Estimated by a model fitted to DFT

ML-r²SCAN+rVV10 gives cubic La(110)/half-Heusler ZrCoBi(110) (remark: this method failed a lab check: work of separation) a work of separation of 2.26 J/m². ML-r²SCAN+rVV10 predicts that orthorhombic CaAg(001)/cubic LuPd(110) has a work of separation of 1.77 J/m². ML-r²SCAN+rVV10 predicts that hexagonal MgB2(10-11)/cubic SrCl2(111) (remark: this method failed a lab check: work of separation) has a work of separation of 0.48 J/m². ML-r²SCAN+rVV10 gives Pm-3n Nb3Te(111) on P3121 IrGe4(10-10) a work of separation of 3.46 J/m². ML-r²SCAN+rVV10 predicts that antiperovskite Ti3AlN(110)/CsCl-type SmRh(100) has a work of separation of 4.68 J/m². ML-r²SCAN+rVV10 gives monoclinic Li3TaO4(001)/cubic SrF2(110) a work of separation of 0.96 J/m². ML-r²SCAN+rVV10 gives Sb(0001) on VSi-ended V3Si(001) (A15 structure) (remark: this method has passed no lab check, and failed one on pairs that react) a work of separation of 2.19 J/m². ML-r²SCAN+rVV10 gives cubic CoCr2O4(100)/orthorhombic SrHfO3(010) a work of separation of 2.21 J/m². ML-r²SCAN+rVV10 gives L21 Co2MnAl(100)/orthorhombic HfSi2(010) a work of separation of 4.4 J/m². ML-r²SCAN+rVV10 predicts that orthorhombic ZrGe2(001)/fcc Au(110) has a work of separation of 2.17 J/m². ML-r²SCAN+rVV10 gives Fm-3m NbC(100) on Fd-3m LiGa(100) a work of separation of 1.79 J/m². ML-r²SCAN+rVV10 predicts that Pm-3m YMg(100) on Pm-3m LuMg(111) has a work of separation of 1.86 J/m². ML-r²SCAN+rVV10 predicts that Fd-3m Ge(110) on Cmme Pb2OClF(010) has a work of separation of 0.59 J/m². ML-r²SCAN+rVV10 gives hexagonal Pt2Ge(10-10)/β′-NbRu(101) a work of separation of 4.25 J/m². ML-r²SCAN+rVV10 gives tetragonal HfSiS(001)/orthorhombic GeS(001) (remark: this method failed a lab check: work of separation) a work of separation of 0.47 J/m². ML-r²SCAN+rVV10 predicts that WC-type MoP(10-10)/cubic OsSi(110) (remark: this method failed a lab check: work of separation) has a work of separation of 2.86 J/m². ML-r²SCAN+rVV10 predicts that Rh(111) bonded to rock salt-structured TiC(001) (remark: this method has passed no lab check, and failed one on pairs that react) has a work of separation of 3.63 J/m². ML-r²SCAN+rVV10 predicts that tetragonal LaOBr(001)/orthorhombic LaInO3(100) has a work of separation of 0.45 J/m². ML-r²SCAN+rVV10 gives C2/c ZnSiO3(110) on I4/mmm Ba2ZrS4(001) a work of separation of 0.84 J/m². ML-r²SCAN+rVV10 predicts that bcc Ta(100)/cubic MgAg(111) has a work of separation of 3.02 J/m². ML-r²SCAN+rVV10 gives P63/mcm Zr5Ge3(10-10) on Fm-3m Al(100) a work of separation of 3.35 J/m². ML-r²SCAN+rVV10 predicts that bcc Nb(110)/tetragonal SnO2(110) (remark: this method failed a lab check: work of separation) has a work of separation of 3.21 J/m². ML-r²SCAN+rVV10 predicts that D03 Fe3Al(100)/defect chalcopyrite ZnIn2Se4(100) (remark: this method failed a lab check: work of separation) has a work of separation of 1.74 J/m². ML-r²SCAN+rVV10 gives Ce(001) bonded to TaN-terminated ε-Fe2N-structured Ta2N(−12−11) (remark: this method has passed no lab check, and failed one on pairs that react) a work of separation of 2.85 J/m². ML-r²SCAN+rVV10 gives cubic NiAl(110)/cubic NdB6(111) a work of separation of 1.98 J/m². ML-r²SCAN+rVV10 predicts that hexagonal Ti2GaC(0001)/rutile RuO2(100) has a work of separation of 5.49 J/m². ML-r²SCAN+rVV10 predicts that tetragonal Sn(101)/rhombohedral SrNiF6(11-20) (remark: this method failed a lab check: work of separation) has a work of separation of 1.91 J/m². ML-r²SCAN+rVV10 predicts that cubic ZnAl2O4(110)/half-Heusler VFeSb(110) has a work of separation of 2.07 J/m². ML-r²SCAN+rVV10 gives hexagonal Mg(0001)/cubic Cs2SnCl6(111) (remark: this method failed a lab check: work of separation) a work of separation of 0.99 J/m². ML-r²SCAN+rVV10 gives hexagonal Ti(10-11)/rhombohedral GeSb2Te4(0001) (remark: this method failed a lab check: work of separation) a work of separation of 2.39 J/m². ML-r²SCAN+rVV10 gives tetragonal NbP(001)/AlB2-type YSi2(11-20) a work of separation of 3.24 J/m². ML-r²SCAN+rVV10 predicts that rhombohedral Ba3As2O8(0001)/hexagonal BN(0001) has a work of separation of 0.37 J/m².